Q: What does ML-r2SCAN with HSE06's shift give for amorphous AlHfOx (Al:Hf = 55:45) (remark: a learned potential made the glass; this method failed a lab check)?
A: The refractive index at 633 nm is 1.893.

Q: What does ML-r2SCAN give for Co4Pt3Ga (space group P4/mmm)?
A: The interband ε2 averaged over 800–2500 nm is 46.1.

Task: estimate the ML-r2SCAN result for Nb16Zn3Si12Ge (space group C2/m).
Answer: ρ_calc 7.06 g/cc

Task: estimate the ML-r2SCAN result for the (01-12) surface plane of Y2(SeO4)3 (space group R-3c).
Answer: E − E_VBM of occupied surface states 0.55 eV

Task: estimate the ML-r2SCAN+rVV10 result for Zn2Sc3 (space group Pnna).
Answer: predicted energy gap including spin-orbit interaction 0.01 eV

Task: estimate the ML-r2SCAN result for Sr2Cu2Al (space group Immm).
Answer: atomic volume 24.6 Å3/atom

Q: What does ML-r2SCAN+rVV10 give for OSe2 (space group P-1) (temperature: 300 K)?
A: The constant-volume heat capacity is 1.62 MJ/(m³ K).

Q: What does ML-r2SCAN give for a neutral Ti vacancy in Sc4Ti4InSnGe14 (space group Pmm2)?
A: The change in total supercell magnetisation on introducing a vacancy is 0.004 μ_B.

Task: estimate the ML-r2SCAN+rVV10 result for triclinic CaGe2O5(10-1) with an orthorhombic Si2N2O(110) overlayer.
Answer: minimum interfacial distance 1.63 angstrom

Task: estimate the ML-r2SCAN result for Ba2LaInSi4P2Pt3 (space group I4mm).
Answer: lowest principal unscreened plasma frequency 1.86 eV

Q: What does ML-r2SCAN give for a neutral N vacancy defect in SrTi5N4 (space group C2/m)?
A: The change in total supercell magnetisation on introducing a vacancy is 0.006 μ_B.

Task: estimate the ML-r2SCAN+rVV10 result for Fe3Sr3Si2 (space group R3m).
Answer: E_coh 3.93 eV/atom

Q: What does ML-r2SCAN give for a neutral N vacancy defect in Hf7NbN8 (space group Fm-3m) (N-rich limit)?
A: The unrelaxed formation energy E_f is 2.62 eV.

Task: estimate the ML-r2SCAN result for VNi5B2W2 (space group Amm2).
Answer: small-sphere absorption in water over the 700–1350 nm range 3.81 μm²/μm³

Q: What does ML-r2SCAN+rVV10 shifted to the HSE06 gap give for Ac2NCl3 (space group Ibam)?
A: The ideal PCE at 0.5 μm absorber thickness (direct transitions only) is 0.0 %.

Q: What does ML-r2SCAN give for Tl2OSe2 (space group P21/c)?
A: The elastic tensor component C13 is 22 GPa.